# Predictions of a model fitted to DFT for possibly hypothetical materials (not simulated directly)

ML-r²SCAN gives LaHfCd4 (space group P6/mmm) an electrical resistivity at 300 K of 42 uOhm cm.

ML-r²SCAN gives GaNb2Ti3 (space group P-3m1) an electrical resistivity at 300 K of 93 uOhm cm.

ML-PBEsol with spin–orbit coupling gives Au2GaZn (space group P63/mmc) an electrical resistivity at 300 K of 12 uOhm cm.

ML-PBEsol gives TiRh5Si (space group P4/mmm) an electrical resistivity at 300 K of 17 uOhm cm.

ML-r²SCAN predicts that Ba3Cr14Re14Sn2 (space group Immm) has an electrical resistivity at 300 K of 128 uOhm cm.

ML-r²SCAN predicts that Gd12Mg3Ru9Y3Zn49 (space group R3m) has an electrical resistivity at 300 K of 79 uOhm cm.

ML-r²SCAN gives SbSc4Te2 (space group Cmcm) an electrical resistivity at 300 K of 118 uOhm cm.

ML-r²SCAN predicts that CuGaZn4 (space group I4/mcm) has an electrical resistivity at 300 K of 13 uOhm cm.

ML-PBEsol with spin–orbit coupling predicts that Mn2Ni2SbAs (space group R3m) has an electrical resistivity at 300 K of 22 uOhm cm.

ML-r²SCAN predicts that Ba6Hf3Ir4O23Sc2 (space group P-3m1) has an electrical resistivity at 300 K of 80 uOhm cm.

ML-r²SCAN gives Ge9Mg4NbZn2 (space group F-43m) an electrical resistivity at 300 K of 94 uOhm cm.

ML-r²SCAN gives Zr12Ge2SbTe9 (space group P-1) an electrical resistivity at 300 K of 72 uOhm cm.

ML-r²SCAN predicts that Ni7Se4 (space group P21212) has an electrical resistivity at 300 K of 63 uOhm cm.

ML-PBEsol predicts that LaIr2Si2 (space group I4/mmm) has an electrical resistivity at 300 K of 19 uOhm cm.

ML-r²SCAN predicts that MoN4Sc4 (space group P4/nmm) has an electrical resistivity at 300 K of 28 uOhm cm.

ML-r²SCAN predicts that CaTi4S8 (space group C2/m) has an electrical resistivity at 300 K of 92 uOhm cm.

ML-r²SCAN predicts that AuBePt5 (space group P4/mmm) has an electrical resistivity at 300 K of 13 uOhm cm.

ML-PBEsol with spin–orbit coupling predicts that divanadium phosphide (V2P) (space group P-62m) has an electrical resistivity at 300 K of 138 uOhm cm.

ML-r²SCAN gives C4HfV3 (space group P-3m1) an electrical resistivity at 300 K of 71 uOhm cm.

ML-r²SCAN gives AuMnPd (space group Pnma) an electrical resistivity at 300 K of 10 uOhm cm.

ML-PBEsol with spin–orbit coupling predicts that N5TaY4 (space group C2/m) has an electrical resistivity at 300 K of 29 uOhm cm.

ML-PBEsol predicts that Cu8Ga (space group I4/mmm) has an electrical resistivity at 300 K of 3.2 uOhm cm.

ML-r²SCAN gives Er3Pb2Te6 (space group C2/m) an electrical resistivity at 300 K of 70 uOhm cm.

ML-r²SCAN gives Cu5Pd4Sm (space group P4/mmm) an electrical resistivity at 300 K of 9 uOhm cm.

ML-PBEsol gives CeCo3Te6Ir3Pt5 (space group P-3m1) an electrical resistivity at 300 K of 52 uOhm cm.

ML-r²SCAN gives NiRhSc2SnTi (space group Pmmm) an electrical resistivity at 300 K of 68 uOhm cm.

ML-r²SCAN gives Ta4RhC2 (space group Cmcm) an electrical resistivity at 300 K of 49 uOhm cm.

ML-r²SCAN predicts that CaPtNb3 (space group I4mm) has an electrical resistivity at 300 K of 37 uOhm cm.

ML-PBEsol gives FeRu3 (space group P-6m2) an electrical resistivity at 300 K of 15 uOhm cm.

ML-r²SCAN gives GeNb8 (space group Fmmm) an electrical resistivity at 300 K of 78 uOhm cm.

ML-r²SCAN gives Sc5TeV4 (space group Immm) an electrical resistivity at 300 K of 169 uOhm cm.

ML-r²SCAN gives As2MnV (space group P21/m) an electrical resistivity at 300 K of 72 uOhm cm.